Estimated by a model fitted to DFT

{"compound": "β-Ga2O3", "space_group": "C2/m", "system": "Se on O's site next to Zn on Ga's site", "method": "ML-estimated HSE06", "complex binding energy (Se(O)[0] + Zn(Ga)[-1] → (Se(O)-Zn(Ga))[-1], energy released on pairing) [eV]": 0.23}
{"compound": "m-hafnium oxide", "system": "Cu interstitial neighboring a Nb-on-Hf substitution (Cuᵢ–Nb(Hf))", "method": "estimated HSE06", "complex binding energy (neutral pair from neutral constituents, energy released on pairing) [eV]": 1.23}